Estimates, from a fitted model

# ML-estimated volume per atom V₀ [Å³ per atom]; ML-estimated room-temperature thermal conductivity [W/(m K)]; ML-estimated Debye temperature [K]
Mn2CrO3(BO4): 11.11 4.6 475
Ba5Li2Se3O15: 14.27 1.7 358
KAsTe2O9: 14.52 2.8 334
Dy2Mg3Cu9P7: 15.33 5.2 344
Sb3Co8: 13.67 11 324
SrCdPF: 20.3 2.4 319
Sm2SeCl4: 24.5 0.9 231
Zr3SiN: 16.50 17 435
Zn2CCl4O6: 17.53 1.4 243
NaCa2Nb3O10: 12.85 1.6 493
Yb4Sn5Au2: 25.1 14 189
SmH5C6O8: 10.25 2.0 331
LiMnH2CSO6: 10.87 1.5 398
KSc3H6S2O14: 11.10 2.4 460
KGaFeF6: 13.85 2.0 364
TlAlCl4: 30.0 0.62 138
Ti6AgP2Se4: 17.49 1.7 352
SrMg2In: 27.9 22 243
SrMnF4: 14.83 1.9 356
Gd3Al7Pd2: 19.10 17 343
Cl2Dy4S5: 22.8 1.2 261
Sm3Al10Co29Si4: 12.70 9 442
Cs7NbNi3As5: 33.2 0.71 137
LiHo3Ge2O8F1.92I0.08: 12.52 2.2 418
Na2ZnGeTe4: 29.0 0.73 161
Rb3W2O6F3: 17.07 1.1 205
Ti6Si5: 15.02 10 602
SrCaO3: 14.50 2.4 429
K2La8Se13: 27.1 1.1 228
CsFeHSO5: 14.38 1.5 292
cubic ScSe2 (Pa-3, No. 205): 22.2 2.4 286
Tl0.8Ir0.2: 25.3 6.5 114